Estimates, from a fitted model

# ML-estimated incompressibility [GPa]; ML-estimated highest optical mode frequency [cm^-1]; ML-estimated average volume per atom [Å³ per atom]; ML-estimated Debye characteristic temperature [K]
Fe0.05Mo0.95: 264 280 15.35 452
Li2OsO4: 69 810 9.93 397
B2Ga2HoRh5: 212 570 13.38 388
Zn6Cr0.03Mo0.97: 98 280 15.71 321
BiO2Pd: 92 620 15.35 243
EuPd3B0.2944Si0.0256: 129 300 16.89 224
As3BLu: 88 650 18.04 277
CsGeK2Se4: 15.7 300 33.9 149
Cs0.83Fe1.62Sr0.1Se2: 22.3 300 26.9 170
Ba4Ta2S9: 43.7 430 26.8 214
B0.6C0.4N0.67 (F-43m, #216): 355 1300 6.14 1690
Cu3Ga4NdO12: 199 690 9.93 555
Pt2Si2Tb: 168 420 16.94 252
VI3Cl8: 10.1 440 29.8 132
Ca6CoEr3Si6: 65 340 23.3 355
Ga4O11P2 (P-1, #2): 104 1300 11.03 520
FeNb3Se6: 77 300 19.77 268
FO2PbSb: 46.2 650 16.87 214
CdSb6: 38.9 150 30.1 180
Fe0.98Ce0.02As3O9: 63 990 13.04 402
AlC4SiZr6: 156 620 15.22 571
C2CoNb: 273 830 9.83 654
F2: 4.01 1100 15.15 157
BaEuO2: 86 250 18.77 305